| crystal | symmetry | system | method | remark | result |
|---|---|---|---|---|---|
| tetragonal Be<sub>2</sub>TeS | I-42d | - | ML-r2SCAN with spin–orbit coupling | - | VB spin splitting 0.30 meV |
| monoclinic TiW(AsO<sub>4</sub>)<sub>2</sub> | P2<sub>1</sub>/m | - | ML-r2SCAN+U | - | bulk modulus 32 GPa |
| tetragonal Ca<sub>2</sub>Ir<sub>3</sub>CuSi<sub>4</sub> | P-4m2 | - | ML-r2SCAN | - | reflectivity at the dip wavelength 41.1 % |
| tetragonal ScIr<sub>5</sub>Sn<sub>4</sub> | P4/mmm | - | ML-r2SCAN | - | solar energy absorption of an opaque layer 42.4 % |
| tetragonal Na<sub>2</sub>CuMo<sub>2</sub>AsS<sub>9</sub> | I-4 | - | ML-r2SCAN+rVV10 shifted to the HSE06 gap | - | estimated blueshift of the absorption onset from the bandgap 0.101 eV |
| HgCrSeO6 | C2 | at 300 K | ML-r2SCAN | - | κ<sub>L</sub> at 100 nm grain size 3.26 W/(m K) |
| rhombohedral KNa<sub>2</sub>AlF<sub>6</sub> | R-3 | - | ML-r2SCAN | - | effective mass of conduction electrons within the a–b plane 0.59 m0 |
| Sr3Mg2O5 | Immm | - | ML-r2SCAN shifted to the HSE06 gap | - | energy at which direct absorption first reaches 1 per micrometre 4.65 eV |
| trigonal Li<sub>2</sub>Pt(NH<sub>3</sub>)<sub>2</sub>(CN)<sub>6</sub> | P-3m1 | - | ML-r2SCAN+rVV10 shifted to the HSE06 gap | - | birefringence in the long-wavelength limit 0.071 |
| trigonal Y<sub>5</sub>Ti<sub>3</sub>Cr<sub>2</sub>N<sub>10</sub> | P-3 | - | ML-r2SCAN | - | density of states at the Fermi energy 0.164 per eV per atom |
| Sr3Cu12As2P6 | Imma | - | ML-r2SCAN | - | interband ε<sub>2</sub> averaged over 800–2500 nm 19.4 |
| TlZr3N | Pm-3m, No. 221 | - | ML-r2SCAN | probably metallic, and in good metals electrons carry most of the heat | lower limit of lattice thermal conductivity 0.732 W/(m K) |